Formula	Symmetry	Case	Functional	Result
Sr4TiWO9	Cc	at 300 K	ML-r²SCAN	lattice thermal conductivity κ_pure of isotopically pure material 1.66 W/m·K
HfSiPO2N3	P2_1/c	at 300 K	ML-r²SCAN	lattice thermal conductivity κ_pure of isotopically pure material 11.2 W/m·K
Cs2PuF6	P-3m1	at 300 K	ML-r²SCAN	lattice thermal conductivity κ_pure of isotopically pure material 0.91 W/m·K
Ca2FeCoPb4O12	P-1	at 300 K	ML-r²SCAN+U	lattice thermal conductivity κ_pure of isotopically pure material 2.38 W/m·K
AuAsS	P2_1/c	-	ML-r²SCAN+rVV10	direction-averaged phonon thermal conductivity of the isotopically pure crystal at room temperature from the Boltzmann transport equation with r2SCAN 10.4 W/m·K
Ba2Mg(BO3)2	C2/m	at 300 K	ML-r²SCAN	lattice thermal conductivity κ_pure of isotopically pure material 3.7 W/m·K
WMoO2S2	P-6m2	temperature: 300	ML-r²SCAN+rVV10	direction-averaged phonon thermal conductivity of the isotopically pure crystal at room temperature from the Boltzmann transport equation with r2SCAN 125 W/m·K
Ca7MgNb16O32	Cm	temperature: 300	ML-r²SCAN	direction-averaged phonon thermal conductivity of the isotopically pure crystal at room temperature from the Boltzmann transport equation with r2SCAN 11.4 W/m·K
Ag4CdFe2SnO8	P2/c	at 300 K	ML-r²SCAN	lattice thermal conductivity κ_pure of isotopically pure material 8.3 W/m·K
Ac2O2S	P-3m1	temperature: 300	ML-r²SCAN+rVV10	direction-averaged phonon thermal conductivity of the isotopically pure crystal at room temperature from the Boltzmann transport equation with r2SCAN 11.7 W/m·K
FeIn2LaO6	R3	at 300 K	ML-r²SCAN+U	lattice thermal conductivity κ_pure of isotopically pure material 5.3 W/m·K
KAg2FeV2O8	P-3	at 300 K	ML-r²SCAN+U	lattice thermal conductivity κ_pure of isotopically pure material 1.48 W/m·K